ML-DFT-r2SCAN gives Ac2ZrS5(111) (Pnma, no. 62) an ionization potential of 5.35 eV.

ML-DFT-r2SCAN gives KAgMn2O6 (P4/mmm, no. 123) a B0 of 178 GPa.

ML-r2SCAN+rVV10 gives monolayer WSSe (Se side down) on IrTe2 an ideal work of separation (unrelaxed) of 0.31 J/m².

ML-TASK gives PbZn26S27 (F-43m) a predicted band-gap energy of 2.40 eV.

ML-r2SCAN on a learned potential's paths predicts that O diffusing interstitially in GeSi4O2S4 (I-4m2, no. 119) (ion charge: 1, path: the easiest) has a migration barrier Em of 0.84 eV.

ML-r2SCAN with HSE06 band edges predicts that a K substitutional on Ba (K_Ba) in Ba2SrTeO6 (R-3, no. 148) (remark: further charges may be stable) has an E(-/0) - E_VBM of 1.03 eV.

ML-DFT-r2SCAN gives melt-quenched amorphous FeSiP (atomic ratio Fe:Si:P = 71:5:24) (remark: a learned potential made the glass) a density (d) of 6.88 g/cm3.

ML-DFT-r2SCAN predicts that Th2SiO6(100) (Immm, no. 71) has an ionization potential of 6.55 eV.

ML-DFT-r2SCAN gives V3In2CuO11(111) (P2/c, no. 13) a surface energy of 0.66 J/m².

ML-DFT-r2SCAN predicts that MgAgY2 (R-3m) has an elastic shear modulus of 24.2 GPa.

ML-DFT-HSE06 gives O vacancy in BaSiO3 (P21/c) (remark: further charges may be stable) an E(-/0) - E_VBM of 6.33 eV.

ML-r2SCAN+rVV10 with HSE06 band edges predicts that the LaRu2(100)/CaSO4(010) interface (remark: this method failed a lab check) has an electron barrier height of 2.59 eV.

ML-r2SCAN+rVV10 with HSE06 band edges gives single-layer ZrS3 contacted by WSi2(110) (remark: this method failed a lab check) an electron barrier height of 0.10 eV.

ML-DFT-r2SCAN gives Au5Pb(11-20) (P6/mmm, no. 191) a surface energy of 0.68 J/m².

ML-DFT-HSE06 predicts that LaZrBi3Te10 (Pc) has a predicted band-gap energy of 0.68 eV.

ML-RPBE predicts that CeSn3S4(211) (Pm-3n, no. 223) has a DFT (RPBE) adsorption energy for O* of -0.04 eV.

ML-r2SCAN on a learned potential's paths gives Ca diffusing interstitially in CaTa4O11 (P6_322, no. 182) (ion charge: 2, path: the easiest) a migration barrier Em of 1.74 eV.

ML-DFT-r2SCAN gives Cu2RhGa (P4/mmm, no. 123) a ΔEf of -0.30 eV per atom.

ML-r2SCAN+rVV10 gives Fm-3m MgO(100) on P4/mbm KAlF4(001), fit 2 (remark: this method failed a lab check) a work of separation of 0.19 J/m².

ML-DFT-r2SCAN predicts that Hf10Zr6Ga6C3 (P312, no. 149) has an elastic shear modulus of 78 GPa.

ML-r2SCAN+U gives In2CuO5(100) (Pna2_1, no. 33) (from the bulk band edges) an ionization potential of 6.50 eV.

ML-r2SCAN+rVV10 gives Tl2ThTe3 (Fddd) a conduction-band effective mass of 0.92 m₀.

ML-DFT-r2SCAN gives paired Ga-on-In and In-on-Ga antisites in YGaIn (P-62m, no. 189) (charge: 0) an E_f (close antisite pair) of 0.20 eV.

ML-DFT-r2SCAN predicts that UYSb2 (P4/nmm, no. 129) has a ΔEf of -0.99 eV per atom.

ML-DFT-r2SCAN predicts that a neutral Ag vacancy (V_Ag) in BaErAgS3 (C2/m, no. 12) (Ag-rich growth conditions) has an E_form of 0.56 eV.

ML-DFT-HSE06 gives Bi2Mo3O12 (C2/c, no. 15) a ΔEf of -1.72 eV per atom.

ML-DFT-r2SCAN gives Cs21Li3Ge8O8 (P2/c) a B0 of 13.5 GPa.

ML-DFT-HSE06 predicts that YAgSe2 (P3m1, no. 156) has a predicted band-gap energy of 2.44 eV.

ML-DFT-r2SCAN predicts that Ga2Hf5N3(01-15) (R-3m, no. 166) has a surface energy of 1.87 J/m².

ML-DFT-r2SCAN gives glassy Si–P–K–O (20.3 at.% Si, 9 at.% P, 5.2 at.% K and 65.6 at.% O) (remark: a learned potential made the glass) a static dielectric constant of 4.74.

ML-r2SCAN+rVV10 gives bilayer BiSe2Br2 (group 12) (remark: this method failed a lab check) a work of separation of 0.225 J/m².

ML-r2SCAN with HSE06 band edges gives As on V's site in Ca2V2O7 (C2/m) (in the growth that favours it most) (remark: further charges may be stable) a defect formation energy with EF halfway between the VBM and CBM of 0.51 eV.